These notes report only estimates from a machine-learned model of what the named methods would give, not calculations or measurements. Some random noise has been added.

The ML-predicted HSE06 prediction for the neutral-pair binding energy (positive when the pair is more stable than its separate neutral parts) of In0.5Ga0.5As, with In and Ga in alternate (001) planes (the real alloy is mostly random) containing Bi at a site normally held by Ga and a single Ga vacancy as nearest neighbours is 2.58 eV.
Our ML-predicted HSE06 estimate of the binding energy (separated minus paired, all defects neutral) for AlAs (F-43m) with the Hf-on-Al substitution sitting right next to the Si-on-As substitution is 1.6 eV.
ML-predicted HSE06 association energy (energy released on pairing, with all species neutral) for one Li atom in place of a host W atom as a nearest neighbour of P on the S sublattice in bulk 2H-WS2: about 0.4 eV.
ML-predicted HSE06 puts the binding energy (energy released when two neutral defects form a neutral pair) for the nearest-neighbour configuration of a single Ti vacancy and a single Na atom replacing Ti in TiO2 (I41/amd) at about -0.28 eV.
Density functional theory with ML-predicted HSE06 puts the neutral binding energy (referenced to the two isolated neutral defects, positive if pairing is favoured) for the nearest-neighbour pair of one C atom in place of a host Se atom and substitutional Br on the Se site in zinc-blende ZnSe at about 2.29 eV.
Turning to tetragonal SrTiO3 containing B at a site normally held by Sr and an extra B atom between lattice sites as nearest neighbours, the ML-predicted HSE06 defect-pair binding energy (all species neutral, positive for attraction) amounts to 1.22 eV.
ML-predicted HSE06 puts the neutral binding energy (referenced to the two isolated neutral defects, positive if pairing is favoured) for substitutional Mn on the Al site next to the P-on-Al substitution in rhombohedral LaAlO3 at 1.0 eV.
The ML-predicted HSE06 value of the defect binding energy (pair and separate parts all uncharged, positive means bound) for Be substituting for W paired with an interstitial Cr atom at nearest-neighbour distance in bulk 2H-WSe2 is about 3.21 eV.
